Rough figures, taken from calculations and perturbed at random

Calculations on La on Zr's site next to Sc on Zr's site in monoclinic ZrO2 (P21/c) with approximate HSE06 (remark: the host may rearrange around La_Zr–Sc_Zr(0)) yield a (0/2-) thermodynamic transition level above the valence band edge of 1.3 eV.

Calculations on an As–C defect pair (As_N–C_N) in gallium mononitride with approximate HSE06 yield a (1+/0) thermodynamic transition level above the valence band edge of 1.07 eV.

Calculations on a Hf–Y defect pair (Hf_Al–Y_Al) in α-aluminum(III) oxide with approximate HSE06 (remark: some electrons of Hf_Al–Y_Al(-2) may be the host's own) yield a (1-/2-) thermodynamic transition level above the valence band edge of 7.85 eV.

With approximate HSE06, we obtain for a Sn–H defect pair (Sn_Hf–H_i) in m-hafnium(IV) oxide a (1-/3-) thermodynamic transition level above the valence band edge of 4.79 eV.

Calculations on C on O's site next to Zr on Si's site in alpha-quartz SiO2 (P3221) with approximate HSE06 (remark: C_O–Zr_Si(+4) has rearranged away from the named sites; C_O–Zr_Si(+4) may not be converged; C_O–Zr_Si(+3) has rearranged away from the named sites; C_O–Zr_Si(+3) may not be converged; the host may rearrange around C_O–Zr_Si(+4); a lower state of C_O–Zr_Si(+4) may be missing) yield a (4+/3+) thermodynamic transition level above the valence band edge of -0.08 eV.

Calculations on a Mg–vacancy defect pair (Mg_Sc–Vac_Sc) in bixbyite scandium sesquioxide with approximate HSE06 (remark: Mg_Sc–v_Sc(-4) may not be converged) yield a (1-/4-) thermodynamic transition level above the valence band edge of 2.17 eV.

With approximate HSE06, we obtain for Ag on Zn's site next to Na on Zn's site in zinc-blende ZnS (F-43m) a (1-/2-) thermodynamic transition level above the valence band edge of 1.19 eV.

Calculations on a N–N defect pair (N_O–N_O) in rutile germanium(IV) oxide (P42/mnm) with approximate HSE06 (remark: the host may rearrange around N_O–N_O(+4)) yield a (4+/3+) thermodynamic transition level above the valence band edge of 0.34 eV.

With approximate HSE06, we obtain for a Cl–Li defect pair (Cl_O–Li_Ga) in beta-gallium sesquioxide (C2/m) a (0/1-) thermodynamic transition level above the valence band edge of 1.36 eV.

With approximate HSE06, we obtain for a F–N defect pair (F_O–N_O) in tetragonal hafnium(IV) silicate (I41/amd) a (3+/2+) thermodynamic transition level above the valence band edge of 0.7 eV.

Calculations on a S–Y defect pair (S_N–Y_Al) in aluminium nitride with approximate HSE06 yield a (1+/0) thermodynamic transition level above the valence band edge of 4.52 eV.

Calculations on C on Si's site next to O on C's site in 4H-SiC (P63mc) with approximate HSE06 yield a (1+/0) thermodynamic transition level above the valence band edge of 2.86 eV.